Au8B7Ga8Pt8Rh in P-4m2
functional: ML-r2SCAN
shear wave velocity: 1.7 km/s

Ba3Ca2 in Fdd2
functional: ML-r2SCAN
shear wave velocity: 1.4 km/s

Y6SnGe2S14 in P1
functional: ML-r2SCAN
shear wave velocity: 2.6 km/s

MgBe3Al11Zn15Sn6 in R3m
functional: ML-r2SCAN
shear wave velocity: 2.4 km/s

KNdTe3Zn in Cmcm
functional: ML-r²SCAN+rVV10
shear wave velocity: 1.5 km/s

C4H4BrN2LiO3 in C2/c
functional: ML-r²SCAN+rVV10
shear wave velocity: 2.0 km/s

CaLaZn in Pnma
functional: ML-r2SCAN
shear wave velocity: 1.9 km/s

AlCuSn2 in P4/mmm
functional: ML-r2SCAN
shear wave velocity: 1.5 km/s

Fe6Ga3PdScZn in C2/m
functional: ML-r2SCAN
shear wave velocity: 2.6 km/s

ScRhCu2 in P4/mmm
functional: ML-r2SCAN
shear wave velocity: 2.8 km/s

Al3Bi16Cd8 in I4/mmm
functional: ML-r2SCAN
shear wave velocity: 1.09 km/s

Ni5GaSe4 in I4/m
functional: ML-r2SCAN
shear wave velocity: 2.3 km/s